Estimated by a model fitted to DFT

crystal	space group	system	theory	migration barrier [eV]
tin monoxide (SnO)	P4/nmm	interstitial tungsten diffusion, tetragonal, neutral charge state	ML-r²SCAN	1.15
germania (GeO₂)	P3₁21	interstitial nitrogen diffusion, α-quartz, neutral charge state	ML-predicted r²SCAN	1.37
HfZrO4	Pc	Mn migration by the interstitial mechanism, ordered ferroelectric, charge +3	surrogate HSE06	2.19
La2O3	P-3m1	Se migration by the vacancy mechanism, hexagonal, on O's site, paired with a vacancy of O, charge 0	estimated HSE06	2.95